README: all listed values are machine-learned estimates of what the stated method would give and should not be cited as calculations or measurements. Some random noise has been added.

At the ML-estimated HSE06 hybrid DFT level, the binding energy of the added interstitial for the complex formed when a single Ni interstitial joins a cluster of two Mg substituted next to a vacancy in diamond-cubic Ge (Fd-3m) (remark: all defects neutral) is 1.45 eV.
Q: What is the ML-estimated HSE06 hybrid DFT complex binding energy (neutral pair from neutral constituents, positive if bound) for Li on Si's site next to Ta on Si's site in diamond cubic Si (Fd-3m)? A: 3.42 eV.
The binding energy of the complex (positive if bound) for neutral defects obtained with ML-estimated HSE06 hybrid DFT for Se on Si's site next to interstitial Ni in diamond cubic Si (Fd-3m) is 0.3 eV.
This section concerns the defect in germanium made by adding H at an interstitial site to a vacancy decorated with three B on adjacent substitutional sites, whose trap binding energy (last interstitial only, all species neutral, positive if trapped) in ML-estimated HSE06 hybrid DFT is about 3.2 eV.
